compound & symmetry & method & electron effective mass [m_e] \\
\hline
rhombohedral FrPbYBr6 & R3, #146 & ML-r2SCAN+rVV10 & 2.2 \\
cubic K2AgVCl6 & Fm-3m, #225 & ML-r2SCAN+U+rVV10 & 5 \\
rhombohedral In3As5O12 & R3, #146 & ML-r2SCAN+rVV10 & 1.4 \\
NdP2Se3 & P63/m & ML-r2SCAN+rVV10 & 0.8 \\
monoclinic PaSnF6 & C2/m, #12 & ML-r2SCAN+rVV10 & 4 \\
monoclinic CN3SO2F3 & P2_1/c, #14 & ML-r2SCAN+rVV10 & 11 \\
Cs8RbSmCd9F30 & P1 & ML-r2SCAN & 0.5 \\
Nd4Si2PO8Cl & P21/m & ML-r2SCAN & 2.0 \\